Estimates for ideal, clean interfaces

- cubic Ca (111)/rhombohedral RbSmS₂ (112̄0) junction: estimated r2SCAN+rVV10 (remark: this method failed a lab check: work of separation) work of separation 1.15 J m-2
- hexagonal MoTe₂ (0001)/cubic SnTe (111) junction: estimated r2SCAN+rVV10 work of separation 0.28 J m-2
- monoclinic MgV₂O₆ (001)/ilmenite-type CaSnO₃ (0001) junction: estimated r2SCAN+rVV10 work of separation 0.5 J m-2
- tetragonal FeF₂ (110)/cubic FeS₂ (100) junction: estimated r2SCAN+rVV10 work of separation 0.85 J m-2
- C2 Ni5Ge3(110) on I4/mcm Fe2B(101): estimated r2SCAN+rVV10 work of separation 3.72 J m-2
- cubic LaRu₂ (100)/TiO₂ (112) (I4₁/amd) junction: estimated r2SCAN+rVV10 (remark: this method failed a lab check: work of separation) work of separation 2.03 J m-2
- body-centered tetragonal In (001)/cubic BaSnO₃ (110) junction: estimated r2SCAN+rVV10 (remark: this method failed a lab check: work of separation) work of separation 1.09 J m-2
- hexagonal Tm (0001)/rhombohedral La₄Ti₃O₁₂ (011̄2) junction: estimated r2SCAN+rVV10 (remark: this method failed a lab check: work of separation) work of separation 2.16 J m-2
- cubic LaRu₂ (110)/cementite-type Cr₃C (011) junction: estimated r2SCAN+rVV10 work of separation 4.72 J m-2
- rhombohedral MoS₂ (0001)/tetragonal GeO₂ (110) junction: estimated r2SCAN+rVV10 work of separation 0.36 J m-2
- hcp Os (0001)/orthorhombic Ag₂GeS₃ (100) junction: estimated r2SCAN+rVV10 (remark: this method failed a lab check: work of separation) work of separation 2.14 J m-2
- Pt(111) on Y-ended YB2(11−21) (aluminium diboride structure): estimated r2SCAN+rVV10 (remark: this method has passed no lab check, and failed one on pairs that react) work of separation 4.35 J m-2
- L12 ScRh₃ (110)/rhombohedral NaHoS₂ (101̄4) junction: estimated r2SCAN+rVV10 (remark: this method failed a lab check: work of separation) work of separation 1.77 J m-2
- Cu(001) on CaO(110) (rock salt structure): estimated r2SCAN+rVV10 (remark: this method failed a lab check: a work of adhesion's change between two substrates) work of separation 1.64 J m-2
- orthorhombic PtGe (101)/orthorhombic AuSn₄ (001) junction: estimated r2SCAN+rVV10 work of separation 1.63 J m-2
- I4/mmm TiAl3(112) on Fm-3m LiBr(110): estimated r2SCAN+rVV10 (remark: this method failed a lab check: work of separation) work of separation 0.44 J m-2
- B2 TiTc (100)/Heusler Co₂MnSn (111) junction: estimated r2SCAN+rVV10 work of separation 5.31 J m-2
- Fm-3m Co(111) on Pnma BaSi2O5(100): estimated r2SCAN+rVV10 (remark: this method failed a lab check: work of separation) work of separation 0.32 J m-2
- rhombohedral BaSiF₆ (112̄0)/InSe (0001) (P6₃/mmc) junction: estimated r2SCAN+rVV10 work of separation 0.2 J m-2
- orthorhombic CaTi₂O₄ (001)/bcc Ra (110) junction: estimated r2SCAN+rVV10 work of separation 0.78 J m-2
- tetragonal NbAs (001)/trigonal MgBr₂ (0001) junction: estimated r2SCAN+rVV10 (remark: this method failed a lab check: work of separation) work of separation 0.69 J m-2
- Cu(001) on CaO(001) (rock salt structure): estimated r2SCAN+rVV10 (remark: this method failed a lab check: a work of adhesion's change between two substrates) work of separation 0.89 J m-2
- cubic Rb₂S (111)/rhombohedral InBO₃ (101̄1) junction: estimated r2SCAN+rVV10 work of separation 1.15 J m-2
- cubic TmAu (110)/cubic Ge (110) junction: estimated r2SCAN+rVV10 (remark: this method failed a lab check: work of separation) work of separation 2.28 J m-2